Properties predicted by machine learning for possibly hypothetical materials.

compound  method  φ_Bn [eV]
RuAl(110) on HfGeO4(001) (scheelite structure)  ML-r2SCAN+rVV10 with HSE06 band edges  2.03